zirconium nitride (Zr2N) (space group I41/amd)
functional: ML-r²SCAN
remark: probably metallic, and in good metals electrons carry most of the heat
minimum lattice thermal conductivity κ_min: 1.22 W/m-K

NbN(100) (Fm-3m)/K2PtCl6(111) (Fm-3m) interface
functional: ML-r2SCAN+rVV10
minimum distance across the interface d_min: 2.52 Å

La-Sc-Sn compound LaSc3Sn9 (space group C2/m)
functional: ML-r²SCAN
450 nm reflectance: 61.0 %

Ca-Mg-Ag-Zn compound Ca2MgAgZn (space group P4/mmm)
functional: ML-r²SCAN
daylight transmission at 10 nm thickness: 46.2 %